ZnGeN₂(010) [Pna2₁] covered by Na(110) [Im3̄m] by ML-r²SCAN+rVV10 (remark: this method failed a lab check) -> work of separation 1.29 J/m²
As(0001) [R3̄m] covered by Ti(101̄0) [P6₃/mmc] by ML-r²SCAN+rVV10 (remark: this method failed a lab check) -> work of separation 3.12 J/m²